Estimates for ideal, clean interfaces

| Compound | Functional | Remark | Work of separation [J/m²] |
|---|---|---|---|
| La2O2S (0001) covered by α-W (110) | surrogate r2SCAN+rVV10 | this method failed a lab check: work of separation | 1.5 |
| LaSeF (10-12) covered by TlInSe2 (110) | surrogate r2SCAN+rVV10 | - | 0.87 |
| Im-3m Fe(111) on Pm-3m MgPd(111) | surrogate r2SCAN+rVV10 | - | 2.6 |
| Ag (001) on top of Y2Si2O7 (110) | surrogate r2SCAN+rVV10 | this method failed a lab check: a work of adhesion's change between two substrates | 0.74 |
| InBi (001) covered by NbGe2 (10-11) | surrogate r2SCAN+rVV10 | - | 1.2 |
| Ti2O (01-11) covered by Ta2N (10-10) | surrogate r2SCAN+rVV10 | - | 3.47 |
| Ni (111) on top of C54-structured TiSi2 (111) | surrogate r2SCAN+rVV10 | this method has passed no lab check, and failed one on pairs that react | 3.89 |
| PdAs2 (110) covered by ZrPtGe (100) | surrogate r2SCAN+rVV10 | - | 3.09 |